- UOBr (R-3m): ML-r2SCAN+rVV10 shifted to the HSE06 gap birefringence at 589 nm 0.6
- SnNb₁₆Mn₄Ca₃O₄₈ (Amm2): ML-r2SCAN+U shifted to the HSE06 gap birefringence at 589 nm 0.16
- ScF3 (Cmc21): ML-r2SCAN shifted to the HSE06 gap birefringence at 589 nm 0.017
- ordered Na₀.₅Li₀.₅TaS₂ (P2₁/c): ML-r2SCAN shifted to the HSE06 gap birefringence at 589 nm 1.6
- CaTi6H24C6N18O10 (P1): ML-r2SCAN+rVV10 shifted to the HSE06 gap birefringence at 589 nm 0.22
- Cs₄PbO₄ (cesium lead oxide) (P2₁/c): ML-r2SCAN+rVV10 shifted to the HSE06 gap birefringence at 589 nm 0.024
- NiLaB₃O₇ (Aem2): ML-r2SCAN+U shifted to the HSE06 gap birefringence at 589 nm 0.03
- C₅H₇I₂NO₂ (P2₁/c): ML-r2SCAN+rVV10 shifted to the HSE06 gap birefringence at 589 nm 0.4
- BiLaCaSrO₆ (P4̄n2): ML-r2SCAN shifted to the HSE06 gap birefringence at 589 nm 0.03
- RbFePdO₄ (rubidium iron palladium oxide) (Cmc2₁): ML-r2SCAN+U shifted to the HSE06 gap birefringence at 589 nm 0.4
- C₆H₁₅BrN₃KO₃ (P31c): ML-r2SCAN+rVV10 shifted to the HSE06 gap birefringence at 589 nm 0.013
- ordered Sb₁.₅As₀.₅Mg₃ (P2₁/m): ML-r2SCAN shifted to the HSE06 gap+SOC birefringence at 589 nm 0.3
- NaCa₂AlF₈ (sodium calcium aluminum fluoride) (Cmmm): ML-r2SCAN shifted to the HSE06 gap birefringence at 589 nm 0.013
- Li8PuS6 (Cmc21): ML-r2SCAN shifted to the HSE06 gap birefringence at 589 nm 0.14
- wurtz-stannite SnCdLi₂S₄: ML-r2SCAN shifted to the HSE06 gap birefringence at 589 nm 0.04
- ZnGeB₂H₇ (Ibam): ML-r2SCAN+rVV10 shifted to the HSE06 gap birefringence at 589 nm 0.15
- C₁₈H₃₄BeN₄O₁₄ (P1̄): ML-r2SCAN+rVV10 shifted to the HSE06 gap birefringence at 589 nm 0.3
- Cs4Pd(PO4)2 (P-1): ML-r2SCAN shifted to the HSE06 gap birefringence at 589 nm 0.12
- FeIn₃Sb₄O₁₆ (R3): ML-r2SCAN shifted to the HSE06 gap birefringence at 589 nm 0.05
- GaTi₂Np₃P₃O₁₈ (Cmm2): ML-r2SCAN shifted to the HSE06 gap birefringence at 589 nm 0.16
- In₂MnCl₂F₂ (C2/m): ML-r2SCAN+U+rVV10 shifted to the HSE06 gap birefringence at 589 nm 0.3
- Rb₂CdBr₄ (rubidium cadmium bromide) (Pnma): ML-r2SCAN+rVV10 shifted to the HSE06 gap birefringence at 589 nm 0.03
- Zn₂BeO₃ (zinc beryllium oxide) (P6₃mc): ML-r2SCAN shifted to the HSE06 gap birefringence at 589 nm 0.017
- CaBe(PO4)F (P21/c): ML-r2SCAN shifted to the HSE06 gap birefringence at 589 nm 0.016